Estimates, from a fitted model

# ML-estimated Debye temperature Θ_D [K]; ML-estimated bulk modulus [gigapascals]
Ta4Sn: 228, 190
SiMnIr: 353, 170
Tm2Co2C3: 403, 160
LiSmSn: 284, 55
TaIr2Sn2: 224, 170
Pd0.05Au0.95 (space group Fm-3m): 170, 180
Zr3GaN: 404, 150
PtSe (space group Fm-3m): 196, 110
HfGe2Rh2: 300, 180
Bi2S2.91Se0.09: 191, 37
Cd2Ge: 231, 59
BaBi2: 142, 37
TmO3: 367, 120
TiGa: 452, 120
Ce0.1La0.9: 136, 26
GdIn9Co2: 214, 72